# Surrogate-model predictions (not first-principles results)

- Sc4PdSn (I422), (312) surface: ML-r²SCAN γ_surf 1.27 J/m^2
- orthorhombic copper silicide Cu3Si4 (Pnma, No. 62): ML-r²SCAN rigidity modulus 57 GPa
- orthorhombic francium platinum telluride Fr2Pt3Te4 (Fmmm, No. 69): ML-r²SCAN direction-averaged phonon thermal conductivity of the isotopically pure crystal at 300 K from the Boltzmann transport equation with r2SCAN 0.87 W/(m K)
- GdB2 on BP(001): ML-r²SCAN specific interface energy γ_i 1.03 J/m^2